Estimates for ideal, clean interfaces

Fd-3m ZrW2(110) on P63mc AlN(11-20) by ML-estimated r²SCAN+rVV10 (remark: this method failed a lab check: work of separation) → work of separation 2.83 J/m²
Co2Si-type Ni2Ge (100)/cubic pyrochlore Ca2Ta2O7 (100) stack by ML-estimated r²SCAN+rVV10 (remark: this method failed a lab check: work of separation) → work of separation 1.12 J/m²
tetragonal YPO4 (100)/trigonal AgScSe2 (0001) stack by ML-estimated r²SCAN+rVV10 → work of separation 0.48 J/m²
body-centered cubic Li (110)/orthorhombic NiGe (101) stack by ML-estimated r²SCAN+rVV10 → work of separation 2.15 J/m²
cubic HfW2 (111)/monoclinic Pt6Si5 (001) stack by ML-estimated r²SCAN+rVV10 → work of separation 5.21 J/m²
body-centered cubic W (100)/wurtzite-kesterite Ag2ZnSiS4 (010) stack by ML-estimated r²SCAN+rVV10 (remark: this method failed a lab check: work of separation) → work of separation 2.42 J/m²
cubic Ir (111)/cubic Cu3Au (110) stack by ML-estimated r²SCAN+rVV10 → work of separation 3.63 J/m²
tetragonal Mn3Ga (001)/tetragonal Ba3TiS5 (001) stack by ML-estimated r²SCAN+rVV10 (remark: this method failed a lab check: work of separation) → work of separation 0.99 J/m²